NbO8RhSn2 in Cmmm, #65 by ML-r²SCAN+U => hole eff. mass 2.70 m_0
Ba3N2 in R-3c, #167 by ML-r²SCAN+rVV10 => hole eff. mass 1.08 m_0
TiC5H5Cl3 in P21/m, #11 by ML-r²SCAN+rVV10 => hole eff. mass 3.3 m_0
Sc6Al2SiSe14 in P3 by ML-r2SCAN => hole eff. mass 1.56 m_0
K3O3V in Cmcm, #63 by ML-r2SCAN => hole eff. mass 17.2 m_0
Ge4S3Te in Pm, #6 by ML-r²SCAN+rVV10 => hole eff. mass 0.38 m_0
CaMnO8S2 in P-3m1, #164 by ML-r²SCAN+U => hole eff. mass 4.4 m_0
GaLa3MgO8Sr in Amm2, #38 by ML-r2SCAN => hole eff. mass 2.29 m_0
Ga2O6Sr3 in I4/mmm, #139 by ML-r2SCAN => hole eff. mass 1.21 m_0
Sr2CaScBi3O9 in P-1 by ML-r2SCAN => hole eff. mass 3.02 m_0
SnMg(SeO3)2 in C2/m by ML-r2SCAN => hole eff. mass 1.98 m_0
C17H15AtN2O2 in P-1 by ML-r²SCAN+rVV10 => hole eff. mass 7.3 m_0
B2O12Pb6W in Cmcm, #63 by ML-r²SCAN+rVV10 => hole eff. mass 1.58 m_0
Mg4STe3 in Pmm2, #25 by ML-r²SCAN+rVV10, without spin-orbit coupling, averaged at 300 K, over all directions => avg. m_h* 0.78 m_0
As2Ca9Mg3P6 in Ia-3, #206 by ML-r²SCAN+rVV10 => hole eff. mass 1.86 m_0
CuLaOS in C2/m, #12 by ML-r²SCAN+rVV10 => hole eff. mass 1.12 m_0
F2O23Si10Zn4 in C2, #5 by ML-r2SCAN => hole eff. mass 10.7 m_0
Tl5PdI3F17 in R3m by ML-r2SCAN => hole eff. mass 5.7 m_0
Ce5Li10Se6Te9 in C2/m, #12 by ML-r²SCAN+rVV10 => hole eff. mass 1.69 m_0
F5GaPb in P212121, #19 by ML-r2SCAN => hole eff. mass 4.6 m_0
Fe3Mg4N4O8 in P21/c, #14 by ML-r²SCAN+U => hole eff. mass 8.6 m_0
CaMoSiO5 in C2/c by ML-r²SCAN+U => hole eff. mass 1.35 m_0
Mg5NiO6 in C2/m, #12 by an ML model of a calculation of effective masses (r²SCAN on HSE06's structure, without spin-orbit coupling) => avg. m_h* 5.0 m_0
CdH2SCl2 in P21 by ML-r²SCAN+rVV10 => hole eff. mass 2.59 m_0
P2Ra2Zn in Ibam, #72 by ML-r²SCAN+rVV10 => hole eff. mass 0.68 m_0
BaBiO(AsO4) in P-1 by ML-r2SCAN => hole eff. mass 2.39 m_0
Ag3AuIn2O24S6 in P-1, #2 by ML-r2SCAN => hole eff. mass 11.3 m_0
RbAlCl2F2 in P4/mmm by ML-r²SCAN+rVV10 => hole eff. mass 2.03 m_0
BO6PbSbTm in C2/m, #12 by ML-r2SCAN => hole eff. mass 4.0 m_0
GeLaNbO6 in P312, #149 by ML-r2SCAN => hole eff. mass 3.07 m_0
Br5Na2Tl3 in C2/m, #12 by ML-r²SCAN+rVV10 => hole eff. mass 0.94 m_0
KSbBr4 in P21/m by ML-r²SCAN+rVV10 => hole eff. mass 2.09 m_0